Estimated by a model fitted to DFT

Task: estimate the estimated r2SCAN+rVV10 result for a monoclinic YTaO₄ (001)/hexagonal LiO (112̄0) stack.
Answer: work of separation 1.45 J/m²

Task: estimate the estimated r2SCAN+rVV10 result for a L12 NbRh₃ (111)/orthorhombic YFeO₃ (110) stack (remark: this method failed a lab check: work of separation).
Answer: work of separation 2.46 J/m²

Task: estimate the estimated r2SCAN+rVV10 result for a cubic TbHg (111)/tetragonal Hf₃Te₂ (001) stack.
Answer: work of separation 1.22 J/m²

Q: What does estimated r2SCAN+rVV10 give for the Al (001)/KBr (110) interface (remark: this method failed a lab check: a work of adhesion's change between two substrates)?
A: The work of separation is 0.28 J/m².

Task: estimate the estimated r2SCAN+rVV10 result for a hexagonal Mg (101̄0)/hexagonal ZrNi₃ (0001) stack.
Answer: work of separation 2.72 J/m²

Task: estimate the estimated r2SCAN+rVV10 result for a CaF2-type NiSi₂ (111)/orthorhombic HfSi (001) stack.
Answer: work of separation 2.88 J/m²

Q: What does estimated r2SCAN+rVV10 give for a cubic ZrRu (100)/tetragonal Nb₄N₅ (001) stack?
A: The work of separation is 3.49 J/m².

Q: What does estimated r2SCAN+rVV10 give for a hexagonal Ru (101̄1)/cubic YbHg (110) stack?
A: The work of separation is 3.19 J/m².

Q: What does estimated r2SCAN+rVV10 give for a face-centered cubic Pd (111)/trigonal SrZn₂As₂ (0001) stack (remark: this method failed a lab check: work of separation)?
A: The work of separation is 2.26 J/m².

Task: estimate the estimated r2SCAN+rVV10 result for a cubic LaCd (100)/tetragonal Ni₃P (110) stack.
Answer: work of separation 2.95 J/m²

Task: estimate the estimated r2SCAN+rVV10 result for R-3m CuGaO2(01-12) on Fm-3m Rb2Te(110).
Answer: work of separation 0.71 J/m²

Q: What does estimated r2SCAN+rVV10 give for a trigonal Se (101̄0)/orthorhombic BaBr₂ (101) stack?
A: The work of separation is 0.23 J/m².

Task: estimate the estimated r2SCAN+rVV10 result for a cubic V₃Si (100)/cubic TaIr₃ (111) stack.
Answer: work of separation 5.26 J/m²

Q: What does estimated r2SCAN+rVV10 give for the Bi (0001)/BaO-terminated BaZrO₃ (001) interface (remark: this method failed a lab check: a work of adhesion's change between two substrates)?
A: The work of separation is 0.38 J/m².

Task: estimate the estimated r2SCAN+rVV10 result for a hexagonal Nb₂GaC (0001)/MAX-phase Zr₂InN (0001) stack.
Answer: work of separation 4.29 J/m²

Task: estimate the estimated r2SCAN+rVV10 result for a cubic HfN (100)/cubic YbHg (100) stack.
Answer: work of separation 1.8 J/m²